# A fitted model's guesses for possibly hypothetical materials

We ran ML-r2SCAN and r2SCAN+rVV10 on Ag2ZnSiSe4 (I-42m) and found that its below-gap reflectance is 0.207.

We ran ML-DFT-r2SCAN on AgMg5W2 (Immm) and found that its C11 is 143 GPa.

We ran ML-DFT-r2SCAN on Sc2Pd9Ag (P4/mmm) and found that its compressional wave velocity is 4.68 km/s.

We ran ML-r2SCAN+rVV10 on the Cu3Au (111)/baddeleyite-type HfO2 (−111) interface and found that its interfacial distance is 1.80 Å.

When Be2ZnCrN4 (I-42m) is calculated with ML-DFT-r2SCAN, the effective mass of electrons along the crystallographic c axis is 1.20 m₀.

We ran ML-r2SCAN+rVV10 on Ba2Pr3Pd4 (Immm) and found that its elastic modulus is 40.4 GPa.

When CaReSe3 (C2/m) is calculated with ML-r2SCAN shifted to the HSE06 gap, the direct-transition absorption onset at α = 10 × 10⁴ cm⁻¹ is 1.84 eV.

We ran ML-r2SCAN+rVV10 on K2LaNpTe4 (P2/m) (at T = 300 K) and found that its κ_lat is 2.26 W/m-K.

We ran ML-DFT-r2SCAN on NdLuTiSe5 (P21/c) (at T = 300 K) and found that its isochoric heat capacity per unit volume is 1.66 MJ/(m³ K).

When MnRhSn (Ima2) is calculated with ML-DFT-r2SCAN, the normalized volume derivative of the magnetic moment, (V/M)(dM/dV) is 0.41.

We ran ML-r2SCAN+U on LaCo2F7 (Pnma) and found that its electron DOS mass m_de is 28 m₀.

When the (001) BiScTe3 surface (P2/m) (from the bulk band edges) is calculated with ML-DFT-HSE06, the E_vac − E_CBM is 4.23 eV.